These calculated values have been blurred a little, so none is exact

Formula; Symmetry; Case; Method; Remark; Result
bulk 2H-WS2; -; N on S's site next to Nb on W's site; approximate HSE06; -; 0/-1 transition level relative to the CBM (downward) 1.51 eV
low quartz (SiO2); -; substitutional N on the O site adjacent to B on the Si sublattice; approximate HSE06; "B_Si–N_O(+3) may not be converged; B_Si–N_O(+2) has rearranged away from the named sites; the host may rearrange around B_Si–N_O(+2); the host may rearrange around B_Si–N_O(+3)"; +3/+2 level below the conduction band minimum 7.68 eV
4H-SiC; -; nearest-neighbour pair of substitutional Sc on the Si site and interstitial O; approximate HSE06; -; ε(+1/0) measured down from the conduction band edge 3.52 eV
Si2N2O; Cmc21; substitutional Al on the Si sublattice; approximate HSE06; -; +1/0 level below the conduction band minimum 6.56 eV